Estimated by a model fitted to DFT

Compound & Symmetry & System & Method & Remark & Result \\
\hline
HfO$_{2}$ & Pca2$_{1}$ & oxygen vacancy next to an interstitial nickel atom & ML-estimated HSE06 & shallow levels aren't counted & triple acceptor level (2−/3−) above E$_{v}$ 5.66 eV \\
h-BN & - & calcium incorporated on the boron sublattice next to a nitrogen vacancy & ML-estimated HSE06 & shallow levels aren't counted & double donor level (2+/+) below E$_{c}$ 5.47 eV \\
wurtzite ZnO & - & diffusion of interstitial argon, charge state 0 & ML-r²SCAN & - & migration barrier 0.85 eV \\
hexagonal La$_{2}$O$_{3}$ & - & niobium incorporated on the lanthanum sublattice next to an interstitial nitrogen atom & surrogate HSE06 & - & pairing energy for Nb$_{\mathrm{La}}^{-}$ + N$_{\mathrm{i}}^{-}$ → (Nb$_{\mathrm{La}}$–N$_{\mathrm{i}}$)$^{2-}$ (positive if bound) 0.7 eV \\
beta-Ga2O3 & C2/m & vacancy of O next to interstitial vanadium (V, which isn't a vacancy) & surrogate HSE06 & shallow levels aren't counted & transition level (4+/2+) above E$_{v}$ 2.07 eV \\
zincblende InP & F-43m & fluorine incorporated on the phosphorus sublattice next to gallium incorporated on the phosphorus sublattice & ML-estimated HSE06 & - & pairing energy for Fermi energy at the conduction band edge (positive if bound) 0.73 eV \\
tetragonal SrTiO3 & I4/mcm & Na on Sr's site next to interstitial Cr & estimated HSE06 & - & pairing energy for Na$_{\mathrm{Sr}}^{-}$ + Cr$_{\mathrm{i}}^{2+}$ → (Na$_{\mathrm{Sr}}$–Cr$_{\mathrm{i}}$)$^{+}$ (positive if bound) 0.3 eV \\
periclase (MgO) & - & aluminum incorporated on the magnesium sublattice next to barium incorporated on the magnesium sublattice & estimated HSE06 & shallow levels aren't counted & double donor level (2+/+) above E$_{v}$ 0.29 eV \\
cubic BAs & F-43m & nitrogen incorporated on the arsenic sublattice next to an interstitial lithium atom & ML-predicted HSE06 & - & pairing energy for N$_{\mathrm{As}}^{-}$ + Li$_{\mathrm{i}}^{+}$ + e⁻ → (N$_{\mathrm{As}}$–Li$_{\mathrm{i}}$)$^{-}$ (positive if bound) 1.06 eV \\
monoclinic ZrO$_{2}$ & P2$_{1}$/c & lithium incorporated on the zirconium sublattice next to an oxygen vacancy & ML-HSE06 & - & pairing energy for neutral pair from neutral constituents (positive if bound) 6.57 eV \\
C & Fd-3m & Si on C's site next to interstitial Fe & ML-estimated HSE06 & shallow levels aren't counted & donor level (+/0) above E$_{v}$ 3.49 eV \\
cubic GaSb & - & calcium incorporated on the gallium sublattice next to lithium incorporated on the gallium sublattice & ML-estimated HSE06 & - & pairing energy for Ca$_{\mathrm{Ga}}^{-}$ + Li$_{\mathrm{Ga}}^{2-}$ + 2 h⁺ → (Ca$_{\mathrm{Ga}}$–Li$_{\mathrm{Ga}}$)$^{-}$ (positive if bound) 0.06 eV \\
rutile (TiO$_{2}$) & - & magnesium incorporated on the titanium sublattice next to niobium incorporated on the titanium sublattice & surrogate HSE06 & - & pairing energy for Mg$_{\mathrm{Ti}}^{2-}$ + Nb$_{\mathrm{Ti}}^{0}$ → (Mg$_{\mathrm{Ti}}$–Nb$_{\mathrm{Ti}}$)$^{2-}$ (positive if bound) 0.05 eV \\
wurtzite AlN & P63mc & Ge on Al's site next to Nb on Al's site & ML-predicted HSE06 & - & pairing energy for Ge$_{\mathrm{Al}}^{+}$ + Nb$_{\mathrm{Al}}^{+}$ → (Ge$_{\mathrm{Al}}$–Nb$_{\mathrm{Al}}$)$^{2+}$ (positive if bound) -0.43 eV \\
ordered Hf$_{0.5}$Zr$_{0.5}$O$_{2}$ & Pc & lutetium incorporated on the zirconium sublattice next to yttrium incorporated on the hafnium sublattice, atomically ordered alloy & estimated HSE06 & - & pairing energy for Lu$_{\mathrm{Zr}}^{-}$ + Y$_{\mathrm{Hf}}^{-}$ → (Lu$_{\mathrm{Zr}}$–Y$_{\mathrm{Hf}}$)$^{2-}$ (positive if bound) -0.15 eV \\
quartz (SiO$_{2}$) & P3$_{2}$21 & germanium incorporated on the silicon sublattice next to scandium incorporated on the silicon sublattice & estimated HSE06 & shallow levels aren't counted & acceptor level (0/−) above E$_{v}$ 1.52 eV \\
zincblende ZnSe & - & vacancy-mediated tungsten diffusion on the zinc sublattice, charge state 0 & ML-estimated r²SCAN & - & migration barrier 1.98 eV \\
2H-WS$_{2}$ & P6$_{3}$/mmc & germanium incorporated on the tungsten sublattice next to tantalum incorporated on the tungsten sublattice & ML-HSE06 & - & pairing energy for Ge$_{\mathrm{W}}^{0}$ + Ta$_{\mathrm{W}}^{-}$ → (Ge$_{\mathrm{W}}$–Ta$_{\mathrm{W}}$)$^{-}$ (positive if bound) -0.07 eV \\
4H-SiC & P6$_{3}$mc & carbon on the silicon site next to tin incorporated on the silicon sublattice & ML-HSE06 & - & pairing energy for Fermi energy at the valence band edge (positive if bound) 0.19 eV \\
ceria (CeO2) & Fm-3m & Mo on Ce's site next to Zn on Ce's site & surrogate HSE06 & - & pairing energy for Mo$_{\mathrm{Ce}}^{0}$ + Zn$_{\mathrm{Ce}}^{2-}$ → (Mo$_{\mathrm{Ce}}$–Zn$_{\mathrm{Ce}}$)$^{2-}$ (positive if bound) 0.35 eV \\
corundum (Al$_{2}$O$_{3}$) & - & tellurium incorporated on the oxygen sublattice next to interstitial oxygen & surrogate HSE06 & shallow levels aren't counted & double donor level (2+/+) above E$_{v}$ 2.08 eV \\
cubic Sc$_{2}$O$_{3}$ & - & rhenium incorporated on the scandium sublattice next to a scandium vacancy & estimated HSE06 & - & pairing energy for Re$_{\mathrm{Sc}}^{0}$ + V$_{\mathrm{Sc}}^{3-}$ → (Re$_{\mathrm{Sc}}$–V$_{\mathrm{Sc}}$)$^{3-}$ (positive if bound) 0.34 eV \\
bixbyite In2O3 & Ia-3 & Lu on In's site next to interstitial Fe & surrogate HSE06 & - & pairing energy for Fermi energy at mid-gap (positive if bound) 0.13 eV \\
zincblende ZnTe & - & diffusion of interstitial germanium, charge state 0 & surrogate r²SCAN & - & migration barrier 0.57 eV \\